Estimated by a model fitted to DFT

Calculations on the P_O-V_O pair in the +1 charge state in BeO (space group P63mc) (wurtzite) with ML-predicted r2SCAN yield a diffusion barrier of 2.95 eV. With ML-predicted HSE06, we obtain for a nearest-neighbor pair of an extra, interstitial chlorine atom and silicon in place of one carbon atom in cubic diamond (C) (remark: shallow levels aren't counted) a thermodynamic charge transition level (+1/0) from the valence band of 2.98 eV. Calculations on a complex of the Ta_Sn substitutional defect and Sc substituting for Sn at nearest-neighbour separation in rutile SnO2 with estimated HSE06 (remark: shallow levels aren't counted) yield a +1/0 level relative to the VBM of 0.42 eV. With surrogate r2SCAN, we obtain for Na on interstitial sites with charge +1 in monoclinic ZrO2 an energy barrier for diffusion (excluding formation) of 2.34 eV. Calculations on Se occupying one S site immediately neighbouring F on the S sublattice in bulk 2H-WS2 with surrogate HSE06 yield a pair binding energy for a Fermi level at the valence band's top of 0.05 eV. With surrogate HSE06, we obtain for a complex of scandium in place of one gallium atom and tungsten on the gallium site in cubic GaAs (remark: shallow levels aren't counted) a 0/-1 ionization level above the VBM of 1.3 eV. With surrogate HSE06, we obtain for a nearest-neighbor pair of a fluorine atom at an interstitial site and lutetium substituting for silicon in orthorhombic Si2N2O a binding energy (positive if they attract) (Fermi level at the valence band's top) of 0.91 eV. Calculations on the Sc_Si–V_Si complex in charge state -1 in SiC (4H) with estimated HSE06 yield a kinetic barrier to long-range diffusion of 4.82 eV. With estimated r2SCAN, we obtain for Be migration by the vacancy mechanism in GeO2 (space group P42/mnm) (rutile, on Ge's site, paired with a vacancy of Ge, charge -6) a diffusion barrier of 2.25 eV. Calculations on substitutional Ta on the Zn sublattice paired with an extra, interstitial Mn atom in sphalerite ZnTe with ML-estimated HSE06 yield a binding energy of the pair in charge state +1 of 0.43 eV. Calculations on a single In atom replacing Ti immediately neighbouring one Ag atom in place of a host Ti atom in tetragonal SrTiO3 with ML-predicted HSE06 (remark: shallow levels aren't counted) yield a +1/0 level below the conduction band minimum of 3.01 eV. With ML-estimated HSE06, we obtain for Ti on Ga's site next to interstitial Ni in cubic GaP a binding energy (positive if they attract) (between neutral defects) of 0.31 eV. Calculations on a nearest-neighbor pair of substitutional Li on the Hf sublattice and B in place of one Zr atom in HfZrO4 (space group Pc) (an ordered alloy) with ML-predicted HSE06 (remark: shallow levels aren't counted) yield a transition level for 0/-1 relative to the VBM of 1.33 eV. Calculations on a single Sr atom replacing Mg and Co at an interstitial site side by side in MgO (space group Fm-3m) with surrogate HSE06 (remark: shallow levels aren't counted) yield a transition level above valence band (+1/0) of 5.31 eV. Calculations on As on the O site next to a N atom at an interstitial site in monoclinic HfO2 (space group P21/c) with surrogate HSE06 yield a binding energy (positive if they attract) (Fermi level at the host's own trapped hole's level) of -3.2 eV. With ML-predicted r2SCAN, we obtain for Pd atom at an interstitial site, q = 0 in BAs (space group F-43m) (zinc-blende) a diffusion barrier of 1.11 eV. With ML-estimated HSE06, we obtain for Fe occupying one Si site in the first coordination shell of La substituting for Hf in hafnon, HfSiO4 an equilibrium binding energy at the valence band's top of 0.07 eV. Calculations on a complex of the K_i defect and N at an interstitial site at nearest-neighbour separation in wurtzite GaN (space group P63mc) with surrogate HSE06 (remark: shallow levels aren't counted) yield a transition level above valence band (+1/0) of 1.85 eV. Calculations on substitutional Te on the Ge site adjacent to one Ni atom in an interstitial position in diamond-cubic Ge with ML-estimated HSE06 yield a binding energy (positive if they attract) (Te_Ge(+2) + Ni_i(0) → Te_Ge–Ni_i(+2)) of -0.08 eV. Calculations on Nb occupying one Ca site and Y on the Ca sublattice on neighbouring sites in fluorite CaF2 with ML-predicted HSE06 yield an energy lowering upon pairing, Nb_Ca(0) + Y_Ca(+1) → Nb_Ca–Y_Ca(+1) of 0.25 eV. With ML-predicted HSE06, we obtain for an In_Al substitution next to magnesium on the aluminum site in theta-Al2O3 (remark: shallow levels aren't counted) a ε(+1/0) referenced to the valence band edge of 0.18 eV. With estimated r2SCAN, we obtain for mobile interstitial Ge with charge 0 in ZnO (wurtzite) a migration barrier of 0.8 eV. Calculations on a complex of Ge at an In site and Ta at an In site in zinc-blende InP (space group F-43m) with ML-estimated HSE06 (remark: shallow levels aren't counted) yield an energy of the +3/+2 transition above the valence band top of 0.7 eV. Calculations on the Al_In-V_In pair in InGaZnO4 (space group P2/m) (an ordered alloy) with estimated HSE06 (remark: shallow levels aren't counted) yield a thermodynamic charge transition level (+1/0) from the valence band of 0.56 eV.